Estimated by a model fitted to DFT

When tetragonal Nb5Te4(100) on a spinel MgSc2S4(110) substrate is calculated with ML-predicted r²SCAN+rVV10 (remark: this method failed a lab check: work of separation), the work of separation per unit area is 0.56 J/m^2.
When AlB2-type ThNi2(10-10) on a cubic ScPt3(110) substrate is calculated with ML-predicted r²SCAN+rVV10, the work of separation per unit area is 4.88 J/m^2.
When C15 ZrW2(110) on a tetragonal Ir3Si(110) substrate is calculated with ML-predicted r²SCAN+rVV10, the work of separation per unit area is 6.64 J/m^2.
We ran ML-predicted r²SCAN+rVV10 on Mg(0001) on Ta3N5(110) (pseudobrookite structure) (remark: this method failed its lab check) and found that its interface separation energy is 1.14 J/m^2.
When cubic CeO2(111) on a tetragonal CuInS2(101) substrate is calculated with ML-predicted r²SCAN+rVV10, the work of separation per unit area is 0.7 J/m^2.
When R-3m HgIn(01-12) on R-3m RbDyO2(10-14) is calculated with ML-predicted r²SCAN+rVV10 (remark: this method failed a lab check: work of separation), the work of separation per unit area is 0.65 J/m^2.
We ran ML-predicted r²SCAN+rVV10 on Pm-3m Sr3BiN(110) on Fm-3m GeTe(110) and found that its work of separation per unit area is 0.83 J/m^2.
When Pmmn Cu3Sn(001) on P42/mnm RuO2(101) is calculated with ML-predicted r²SCAN+rVV10, the work of separation per unit area is 1.42 J/m^2.
We ran ML-predicted r²SCAN+rVV10 on Fm-3m Al(110) on P-3m1 CaCd2Sb2(0001) (remark: this method failed a lab check: work of separation) and found that its work of separation per unit area is 0.92 J/m^2.
When cubic BaMoO3(100) on a tetragonal La2O2Te(102) substrate is calculated with ML-predicted r²SCAN+rVV10 (remark: this method failed a lab check: work of separation), the work of separation per unit area is 1.66 J/m^2.
We ran ML-predicted r²SCAN+rVV10 on P63mc GaN(10-10) on P2/c InNbO4(010) and found that its work of separation per unit area is 2.03 J/m^2.
When L12 ThRh3(111) on a hexagonal Hf(0001) substrate is calculated with ML-predicted r²SCAN+rVV10, the work of separation per unit area is 4.63 J/m^2.